Predictions of a model fitted to DFT (not first-principles results).

[ML-r2SCAN with HSE06 band edges] BNa2O3Rb (Pmmn, No. 59), interstitial O (O_i), in the growth environment that most promotes this defect (remark: further charges may be stable): energy of defect formation with the Fermi level at the gap centre = 1.80 eV
[ML-r2SCAN+rVV10] Na4Y3NpS8 (R-3m) (remark: without LO-TO splitting): highest optical phonon frequency at Γ = 296 cm^-1
[ML-r2SCAN with HSE06 band edges] GaN(0001) covered by La3In (remark: this method failed a lab check): barrier height Φ_Bn = 0.63 eV
[ML-DD-r2SCANH with spin-orbit coupling] Li3Ca2SbO6 (C2/m): predicted bandgap energy = 6.95 eV
[ML-r2SCAN+rVV10] 1L PtSe2/PtTe interface: unrelaxed work of separation W_sep = 0.35 J/m^2
[ML-r2SCAN+rVV10] monoclinic Ir4Si5(001)/cubic LaH2(111) interface (remark: this method failed a lab check): work of separation per unit area = 2.38 J/m^2
[ML-r2SCAN+rVV10] Ca4Cd4GeMnSe5Te5 (C2/m, No. 12): rigidity modulus = 22.2 GPa
[ML-r2SCAN meta-GGA] Cd3(TeO3)2Cl2 (C2/m): effective mass of electrons = 0.91 m0